Machine-learning estimates, not calculations

4H-carborundum, defect pair of substitutional Mg on the Si site and substitutional Cr on the C site by ML-HSE → pair binding energy for (Cr_C-Mg_Si)⁺² from Cr_C⁺² + Mg_Si⁰ (positive means attraction) 2.02 eV
MgO (Fm-3m), Ti on Mg's site next to Zn on Mg's site by ML-predicted HSE (remark: shallow levels aren't counted) → transition level ε(0/−1) measured down from the CBM 0.3 eV
β-trisilicon tetranitride (P6_3/m, #176), defect pair of interstitial O and substitutional S on the N site by surrogate HSE (remark: shallow levels aren't counted) → transition level ε(+1/−1) measured down from the CBM 4.03 eV
germanium-I, defect pair of a substitutional vanadium atom and a substitutional S atom by estimated HSE → pair binding energy for Fermi energy at the conduction band edge (positive means attraction) 0.94 eV
zinc-blende indium monophosphide, defect pair of interstitial Ni and substitutional Li on the In site by ML-estimated HSE → pair binding energy for (Li_In-Ni_i)⁻² from Li_In⁻² + Ni_i⁰ (positive means attraction) 0.55 eV
yttrium aluminium garnet (Ia-3d, #230), Sn diffusing interstitially, garnet, charge state 0 by ML-predicted r²SCAN → migration barrier 0.7 eV
alpha-tin(II) oxide, defect pair of substitutional K on the Sn site and substitutional I on the O site by ML-estimated HSE (remark: shallow levels aren't counted) → transition level ε(+1/0) measured down from the CBM 0.41 eV
rhombohedral lanthanum aluminium oxide (R-3c, #167), defect pair of interstitial C and substitutional Ca on the La site by ML-predicted HSE → pair binding energy for Fermi energy at mid-gap (positive means attraction) 0.67 eV
beta-gallium sesquioxide, defect pair of substitutional Zn on the Ga site and substitutional Lu on the Ga site by ML-HSE → pair binding energy for neutral defects (positive means attraction) 0.09 eV
diamond cubic Si (Fd-3m), Bi on Si's site next to interstitial Cr by ML-estimated HSE → pair binding energy for (Bi_Si-Cr_i)⁺² from Bi_Si⁺¹ + Cr_i⁺¹ (positive means attraction) -0.31 eV
silicon(IV) oxide (P3_221, #154), Au diffusing interstitially, α-quartz, charge state 0 by surrogate r²SCAN → migration barrier 0.33 eV
hafnium(IV) silicate (I4_1/amd, #141), defect pair of substitutional Ga on the Hf site and substitutional C on the Si site by ML-estimated HSE (remark: shallow levels aren't counted) → transition level ε(−3/−4) measured from the VBM 6.97 eV
cubic Y2O3 (Ia-3), Ga on O's site next to Se on O's site by ML-estimated HSE (remark: shallow levels aren't counted) → transition level ε(+7/+5) measured down from the CBM 5.35 eV
theta-Al2O3 (C2/m), La on Al's site next to interstitial H by ML-HSE → pair binding energy for neutral defects (positive means attraction) 0.12 eV
2H-tungsten(IV) selenide, defect pair of interstitial Co and substitutional Re on the W site by ML-estimated HSE → pair binding energy for (Re_W-Co_i)⁺¹ from Re_W⁰ + Co_i⁺¹ (positive means attraction) 0.03 eV
rutile germanium(IV) oxide, defect pair of interstitial Cl and interstitial C by surrogate HSE → pair binding energy for Fermi energy at the valence band edge (positive means attraction) -1 eV